Rough figures, taken from calculations and perturbed at random.

According to approximate r²SCAN with HSE06 band edges, the n-type Schottky barrier for NbIr3 on 6H-SiC(0001) (remark: this method failed its lab check) equals about 1.52 eV.
Checked the approximate DFT (r2SCAN) double donor level (2+/+) above Ev for a hafnium vacancy defect adjacent to a titanium atom occupying a hafnium lattice site in hafnium silicate (I41/amd) (remark: the host may rearrange around Ti_Hf–v_Hf(+2); the host may rearrange around Ti_Hf–v_Hf(+1)) and got -0.1 eV.
As for the junction between InP0.1875As0.8125 and InP0.3125As0.6875 grown on InAs0.6875P0.3125(001), the conduction band offset Ec(InAs0.6875P0.3125) − Ec(InAs0.8125P0.1875) with approximate HSE06 + spin-orbit coupling comes out at 0.00 eV.
For Al on Si's site next to interstitial Fe in diamond cubic Si (Fd-3m) (remark: at or just beyond a band edge in HSE06), the acceptor level (0/−) above Ev expected from approximate DFT (r2SCAN) is 0.5 eV.
Within the approximate DFT (r2SCAN) approximation, the interfacial segregation energy relative to bulk In0.5Al0.5As for Sc in place of Al or In at the interface of In0.5Al0.5As on InP(001) (1.43×10¹⁴ per cm²) takes the value about -0.18 eV.
Property: metastable double acceptor level (−/2−) above Ev; system: a tin atom occupying a silicon lattice site adjacent to a boron atom occupying a silicon lattice site in α-quartz silica (P3221); approximate DFT (r2SCAN) value: 5.93 eV.
With approximate hybrid DFT (HSE06), the interfacial segregation energy relative to bulk Si0.5Ge0.5 for substitutional Ga on Ge or Si sites at the Si0.5Ge0.5/Ge(001) interface (1.55×10¹⁴ cm⁻²) (remark: the alloy is an ordered stand-in) is -0.25 eV.
For a (10-14) grain boundary in Ru with O in hole 1, approximate LDA (Quantum ESPRESSO, on a learned potential's structure) gives the per-defect segregation energy as about -2.77 eV.
For As for Si in plane 1 (site 2, with 2 Ti and 2 Si as neighbours) at a contact of amorphous Ti0.50Si0.50 on Si, sample 10, the approximate HSE06 (VASP, unrelaxed) segregation energy E_seg from the bulk is about -1.15 eV.
For AlAs/Al0.3125Ga0.6875As on GaAs(110), the valence band offset Ev(AlAs) − Ev(Al0.3125Ga0.6875As) expected from approximate HSE06 + spin-orbit coupling is -0.3 eV.
For Si0.5Ge0.5 contacted by amorphous Ti0.50(Si,Ge)0.50 (sample 2) with P in place of Ge at site 1 of plane 2 (neighboring atoms: 2 Ge, 2 Si), the approximate r²SCAN (VASP, relaxed) segregation energy E_seg from the bulk is -0.41 eV.
